Estimated by a model fitted to DFT

When the cubic SrTe(100)/orthorhombic BaCl2(100) interface is calculated with ML-predicted r2SCAN+rVV10, the work of separation per unit area is 0.62 J/m².
We ran ML-predicted r2SCAN+rVV10 on the cubic SrF2(111)/tetragonal Mg2NF(001) interface and found that its work of separation per unit area is 0.57 J/m².
We ran ML-predicted r2SCAN+rVV10 on Pnma ThS2(011) on Amm2 BaTiO3(010) and found that its work of separation per unit area is 1.4 J/m².
We ran ML-predicted r2SCAN+rVV10 on I4/mmm Hf3Te2(001) on Pm-3n W(100) and found that its work of separation per unit area is 1.8 J/m².
We ran ML-predicted r2SCAN+rVV10 on the hexagonal Li3As(10-11)/orthorhombic Zn2SnO4(100) [spinel (110)] interface and found that its work of separation per unit area is 2.04 J/m².
We ran ML-predicted r2SCAN+rVV10 on the hexagonal WS2(0001)/tetragonal CuGaSe2(101) interface and found that its work of separation per unit area is 0.22 J/m².
We ran ML-predicted r2SCAN+rVV10 on the cubic Si(100)/cubic CuBr(110) interface and found that its work of separation per unit area is 1.56 J/m².
When Fm-3m ThSe(100) on R-3m PtCoO2(01-12) is calculated with ML-predicted r2SCAN+rVV10, the work of separation per unit area is 3.21 J/m².
When the cubic LaSe(100)/hexagonal Li3P(0001) interface is calculated with ML-predicted r2SCAN+rVV10 (remark: this method failed a lab check: work of separation), the work of separation per unit area is 0.53 J/m².
When the orthorhombic TiGe2(010)/hexagonal Mg(10-11) interface is calculated with ML-predicted r2SCAN+rVV10, the work of separation per unit area is 1.6 J/m².
When the cubic BeSe(110)/cubic LuNiSb(110) interface is calculated with ML-predicted r2SCAN+rVV10, the work of separation per unit area is 0.81 J/m².
We ran ML-predicted r2SCAN+rVV10 on Pm-3m TmAu(110) on Pca21 ZrO2(110) (remark: this method failed a lab check: work of separation) and found that its work of separation per unit area is 2.5 J/m².